Output of a DFT surrogate for known or invented materials (not simulated directly).

TlHo3C (space group #221) by ML-r²SCAN+rVV10 => visible light transmittance of a 10 nm film 24.1 %
WPt6Y2 (space group #164) by ML-r²SCAN => visible light transmittance of a 10 nm film 17.7 %
TlPt4Y2As3 (space group #115) by ML-r²SCAN => visible light transmittance of a 10 nm film 28.5 %
Sr2Pt7CuP3 (space group I-4m2) by ML-r²SCAN => visible light transmittance of a 10 nm film 27.3 %
Ti4ZrN6 (space group #63) by ML-r²SCAN => visible light transmittance of a 10 nm film 60.8 %
La2PdZn3 (space group P63/mmc) by ML-r²SCAN => visible light transmittance of a 10 nm film 22.8 %
Ga3IrCa (space group #221) by ML-r²SCAN => visible light transmittance of a 10 nm film 24.6 %
Ga2PtRh3 (space group #26) by ML-r²SCAN => visible light transmittance of a 10 nm film 18.1 %
AlV2 (space group #164) by ML-r²SCAN => visible light transmittance of a 10 nm film 17.9 %
Co2Ca3Te9 (space group #10) by ML-r²SCAN => visible light transmittance of a 10 nm film 36.3 %
SnSc2Se (space group #57) by ML-r²SCAN => visible light transmittance of a 10 nm film 32.6 %
S3Se (space group P4/mmm) by ML-r²SCAN+rVV10 => visible light transmittance of a 10 nm film 50.3 %